Estimates for ideal, clean interfaces

## P-6m2 ZrTe (11-20)/Pm-3m TmIn3 (111)
ML-r2SCAN+rVV10 results
work per unit area to separate the interface into two free surfaces: 1.48 J/m²

## P4/mmm BaNb7O9 (001)/Ibam Ba2ZnAs2 (010)
ML-r2SCAN+rVV10 results
remark: this method failed a lab check: work of separation
work per unit area to separate the interface into two free surfaces: 0.82 J/m²

## Pm-3m ThRh3(100) on F-43m TiPtGe(100)
ML-r2SCAN+rVV10 results
remark: this method failed a lab check: work of separation
work per unit area to separate the interface into two free surfaces: 4.1 J/m²

## I4/mmm WSi2 (101)/P63/mmc Mo2GaC (0001)
ML-r2SCAN+rVV10 results
work per unit area to separate the interface into two free surfaces: 4.79 J/m²

## Fd-3m C(110) on Pbca HfO2(010)
ML-r2SCAN+rVV10 results
work per unit area to separate the interface into two free surfaces: 2.47 J/m²

## Cmcm CaAg (001)/P63/mmc Ti (10-10)
ML-r2SCAN+rVV10 results
work per unit area to separate the interface into two free surfaces: 2.16 J/m²

## P63/mcm Nb5N6 (10-12)/Pm-3m LuPd (100)
ML-r2SCAN+rVV10 results
work per unit area to separate the interface into two free surfaces: 3.44 J/m²

## Pm-3m YPt3 (110)/I4/mmm Cs2HgO2 (110)
ML-r2SCAN+rVV10 results
remark: this method failed a lab check: work of separation
work per unit area to separate the interface into two free surfaces: 1.41 J/m²

## I41md TaP (103)/Fm-3m YH2 (111)
ML-r2SCAN+rVV10 results
work per unit area to separate the interface into two free surfaces: 2.02 J/m²

## F-43m AlSb (111)B/P63/mmc BN (0001)
ML-r2SCAN+rVV10 results
work per unit area to separate the interface into two free surfaces: 0.33 J/m²

## Fe (110) on top of ReO3 (110) (rhenium trioxide type)
ML-r2SCAN+rVV10 results
remark: this method has passed no lab check, and failed one on pairs that react
reversible work per unit area to separate the interface into two free surfaces: 1.5 J/m²

## Pmc21 AlGaN2 (100) [wurtzite (11-20)]/P-3m1 Er2O2Se (0001)
ML-r2SCAN+rVV10 results
work per unit area to separate the interface into two free surfaces: 1.92 J/m²

## Pmmn Ag3Sn (001)/Pm-3m NbIr3 (100)
ML-r2SCAN+rVV10 results
work per unit area to separate the interface into two free surfaces: 3.42 J/m²

## Fm-3m Al (100)/R3m KBrO3 (11-20)
ML-r2SCAN+rVV10 results
remark: this method failed a lab check: work of separation
work per unit area to separate the interface into two free surfaces: 3.69 J/m²

## I4/mcm Fe2B (001)/I4/mmm TiGa3 (001)
ML-r2SCAN+rVV10 results
work per unit area to separate the interface into two free surfaces: 4.42 J/m²

## Pm-3m SrMg (110)/R-3m RbLuSe2 (10-14)
ML-r2SCAN+rVV10 results
remark: this method failed a lab check: work of separation
work per unit area to separate the interface into two free surfaces: 0.5 J/m²

## I41/amd BaCu2O2(001) on Pnma LaYO3(100)
ML-r2SCAN+rVV10 results
work per unit area to separate the interface into two free surfaces: 1.14 J/m²

## P-3m1 Co2AlSi2 (0001)/Fm-3m KBr (100)
ML-r2SCAN+rVV10 results
remark: this method failed a lab check: work of separation
work per unit area to separate the interface into two free surfaces: 0.36 J/m²

## Pm-3m NdZn (110)/C2/m CuAl (11-2)
ML-r2SCAN+rVV10 results
work per unit area to separate the interface into two free surfaces: 2.55 J/m²

## Pm-3m LuPd(100) on P-3m1 MgBr2(0001)
ML-r2SCAN+rVV10 results
remark: this method failed a lab check: work of separation
work per unit area to separate the interface into two free surfaces: 0.32 J/m²

## F-43m BeTe (111)B/R3m ZrCl2 (0001)
ML-r2SCAN+rVV10 results
work per unit area to separate the interface into two free surfaces: 0.17 J/m²

## Fm-3m DyH2 (111)/P42/mnm IrO2 (110)
ML-r2SCAN+rVV10 results
work per unit area to separate the interface into two free surfaces: 4.11 J/m²

## P-3m1 ZrTe2 (0001)/R3m CsGeI3 (11-20)
ML-r2SCAN+rVV10 results
remark: this method failed a lab check: work of separation
work per unit area to separate the interface into two free surfaces: 0.15 J/m²

## P63/mmc LaSeF (10-12)/Cmm2 V2MoO8 (010)
ML-r2SCAN+rVV10 results
work per unit area to separate the interface into two free surfaces: 1.62 J/m²